At the ML-r2SCAN level, B3 calcium telluride (temp. 300 K) shows a lattice thermal conductivity without isotope scattering of 3.4 W/(m K).
At the ML-r2SCAN level, Os3Ta on amorphous ZrO2 (remark: a learned potential made the glass; this method failed a lab check) shows a Φm,eff of 4.29 eV.
At the ML-r2SCAN+rVV10 level, Cs2FeCoTe4S14 [Fddd] shows a predicted electronic band gap of 0.45 eV.
At the ML-r2SCAN level, CaBe2Ge2-type SmNi2As2 shows an average linear thermal expansivity at T = 300 K of 13.9 ppm/°C.
According to ML-r2SCAN+rVV10, Ge8 S5 Sn3 Sr4 Te10 [#11] has a predicted electronic band gap of 0.64 eV.
At the ML-r2SCAN+rVV10 level, the (03-1) surface plane of Ag5 Cs12 Cu1 La1 Te24 V5 [#1] shows a surface energy γ of 0.24 J/m².
According to an ML model of a learned potential, silicon titanium scandium magnesium oxynitride glass (Ti/(Si+Ti+Sc+Mg) = 0.34, Sc/(Si+Ti+Sc+Mg) = 0.2, Mg/(Si+Ti+Sc+Mg) = 0.03, N/(N+O) = 0.13) has a ρ_mass of 3.25 g cm⁻³.
At the ML-r2SCAN level, Cu3 Ga1 Zr2 [#10] shows a predicted electronic band gap of 0.00 eV.
According to ML-r2SCAN, W0.71Ta0.29 glass (remark: a learned potential made the glass) has a mass density ρm of 16.59 g cm⁻³.
According to ML-r2SCAN+rVV10, the (11-1) surface plane of Cu7 Pt3 [#12] has a workfunction of 4.84 eV.
At the ML-r2SCAN+U and HSE06 level, O9 Ti5 [#1] shows an electronic dielectric constant of 6.72.
According to ML-HSE06 + SOC, InAs/Al0.3125Ga0.6875P0.125Sb0.875 on InP(110) (remark: this method failed a lab check) has a valence band offset Ev(InAs) − Ev(Al0.3125Ga0.6875P0.125Sb0.875) of -0.41 eV.